Co1 Ge3 Sr2 (Fmmm, orthorhombic)
functional: ML-DFT (r2SCAN)
reflectance (dip in reflectance): 36.4 %

hexagonal PrBr$_{3}$(10-11) on cubic TbNiSb(110)
functional: ML-r2SCAN+rVV10
interface dipole: 0.59 eV